| formula | symmetry | functional | r.m.s. Fermi speed [×10⁵ m/s] |
|---|---|---|---|
| SrPd2Bi | R-3m | ML-r2SCAN | 6.6 |